Properties predicted by machine learning for materials that may not exist (not calculations)

ML-DD-RSH-CAM predicts that O_{F} in AlF3 (Cmcm, No. 63) (remark: further charges may be stable) has a (1+/0) charge transition level above the VBM of 4.4 eV.
ML-DD-RSH-CAM gives Se_{i} in CaSe (P4/mmm, No. 123) (remark: further charges may be stable) a (1+/0) charge transition level above the VBM of 0.4 eV.
ML-r2SCAN with HSE06 band edges gives N_{O} in KNb3O8 (Cmcm, No. 63) (remark: further charges may be stable) a (1+/0) charge transition level above the VBM of 1.0 eV.
ML-r2SCAN with HSE06 band edges predicts that Li_{i} in ordered Mg0.5Cd0.5O (Cm, No. 8) (remark: further charges may be stable) has a (1+/0) charge transition level above the VBM of 2.3 eV.
ML-r2SCAN with HSE06 band edges predicts that F on O's site in AcNbO4 (C2/c) (remark: further charges may be stable) has a (1+/0) charge transition level above the VBM of 4.2 eV.
ML-HSE gives Fe_{Sc} in YScO3 (P63cm, No. 185) (remark: further charges may be stable) a (1+/0) charge transition level above the VBM of 0.7 eV.
ML-HSE predicts that S_{i} in Li10Cr2PtS8O2 (P21/c, No. 14) (remark: further charges may be stable) has a (1+/0) charge transition level above the VBM of 0.4 eV.
ML-DD-RSH-CAM predicts that Vac_{O} in WO3 (P21/m, No. 11) (remark: further charges may be stable) has a (1+/0) charge transition level above the VBM of 3.8 eV.
ML-HSE gives I_{Te} in BaCa5Te6 (C2/m, No. 12) (remark: further charges may be stable) a (1+/0) charge transition level above the VBM of 2.3 eV.
ML-r2SCAN with HSE06 band edges gives H_{i} in half-Heusler TaRuSb (remark: further charges may be stable) a (1+/0) charge transition level above the VBM of 1.3 eV.
ML-HSE predicts that S vacancy in Sr6OS5 (C2/m) (remark: further charges may be stable) has a (1+/0) charge transition level above the VBM of 3.1 eV.
ML-HSE gives Ca_{Na} in Na3SbO3 (I-43m, No. 217) (remark: further charges may be stable) a (1+/0) charge transition level above the VBM of 3.0 eV.